Surrogate-model predictions

{"compound": "cubic RuAl (110)/rhombohedral ZnTiO3 (10-14)", "method": "ML-estimated r²SCAN+rVV10", "remark": "this method failed a lab check: work of separation", "work of separation (WoS) [J/m^2]": 1.7}
{"compound": "L12 VRh3 (100)/cubic GaSb (100)", "method": "ML-estimated r²SCAN+rVV10", "remark": "this method failed a lab check: work of separation", "work of separation (WoS) [J/m^2]": 3.1}
{"compound": "K(110) on MoO2(010) (tugarinovite structure)", "method": "ML-estimated r²SCAN+rVV10", "remark": "this method has passed no lab check, and failed one on pairs that react", "interfacial cleavage energy [J/m^2]": 1.4}
{"compound": "orthorhombic AlInN2 (010) [wurtzite (10-10)]/cubic CuCl (100)", "method": "ML-estimated r²SCAN+rVV10", "work of separation (WoS) [J/m^2]": 1.3}